# Output of a DFT surrogate for real and hypothetical materials

Hf₁₅Ni₈₅ glass; ML-DFT (r2SCAN) (remark: a learned potential made the glass; the modulus is about 15% above a fully relaxed glass's); Young's modulus: 127 GPa
orthorhombic TbMnSi in Pnma; ML-DFT (r2SCAN); resistivity at 300 K: 143 μΩ cm
amorphous Ge₁₇Sn₂₉Te₅₄; ML-r²SCAN+rVV10 (remark: a learned potential made the glass); formation energy: 0.0 eV/atom
rhombohedral ordered Sr₁.₅Ca₁.₅Cu₂ in R3̄; ML-r²SCAN+rVV10; bulk modulus: 26 GPa
tetragonal Gd₂HfZrOs in P4/mmm; ML-DFT (r2SCAN); shear modulus: 41 GPa
AuCuRuAl in Pmmm; ML-DFT (r2SCAN); bulk modulus: 191 GPa
tetragonal KPt₂In₂ in I4/mmm; ML-DFT (r2SCAN); formation energy: -0.5 eV/atom
monoclinic Dy₂OS₂ in P2₁/c, Mn substituting for Dy; ML-r²SCAN with HSE06 band edges (remark: further charges may be stable; 4f levels left out); transition level above valence band (0/-1): 1.1 eV
LiBa4B3N6 in Im-3m; ML-G0W0 with spin-orbit coupling; estimated band gap: 3.7 eV
monoclinic Ca₃MoO₆ in P2₁/c, at a temperature of 300 K; ML-r²SCAN+rVV10; isotopically pure lattice thermal conductivity: 2.5 W/(m K)
orthorhombic scandium oxide fluoride (ScOF) in Pmmn, F vacancy; ML-hybrid DFT (HSE06) (remark: further charges may be stable); transition level above valence band (+1/0): 4.9 eV
AuAl₂(111)/monolayer ZrS₃ contact; ML-r²SCAN+rVV10; unrelaxed work of separation: 1.8 J/m²
amorphous S₁₃Sb₅₂Te₃₅; ML-r²SCAN+rVV10 (remark: a learned potential made the glass); density: 5.6 g/cm³
YTlGa2Br6 in R3; ML-r²SCAN+rVV10; electron effective mass: 1.7 m_e
orthorhombic Sr₂VN₃ in Cmce; ML-DFT (r2SCAN); electronic permittivity: 6.0
monoclinic MgV₂ZnCdO₈ in Cm, at a temperature of 300 K; ML-DFT (r2SCAN); isotopically pure lattice thermal conductivity: 1.8 W/(m K)
orthorhombic Ra₆Ce₃Mg₈Al₈Si₄ in Immm; ML-DFT (r2SCAN); formation energy: -0.3 eV/atom
Ta₀.₉Si₀.₁ glass; ML-DFT (r2SCAN) (remark: a learned potential made the glass; the modulus is about 15% above a fully relaxed glass's); Young's modulus: 158 GPa
P3̄m1 MgO₂H₂(0001) on top of Im3̄m Fe(110); ML-r²SCAN+rVV10 (remark: this method failed a lab check); work of separation: 0.4 J/m²
monoclinic Ba₃Zr₂SnTe₃O₁₈ in C2/m; ML-DFT (r2SCAN); formation energy: -2.3 eV/atom
amorphous Si₀.₄₄Ti₀.₃₂Sr₀.₂₄O₁.₇₆; ML-r²SCAN with HSE06's shift (remark: a learned potential made the glass; this method failed a lab check); estimated Tauc gap: 4.5 eV
Pna2₁ BiInO₃(010) on a Fd3̄m Si(111) substrate; ML-r²SCAN+rVV10 with HSE06 band edges; valence offset (film less substrate): -1.9 eV
amorphous Se20Te80; ML-r²SCAN+D3 (remark: a learned potential made the glass); formation energy: 0.1 eV/atom
monoclinic LiMg₂GaTe₄ in Cc; an ML model of an optimally tuned hybrid with spin-orbit coupling; estimated band gap: 2.9 eV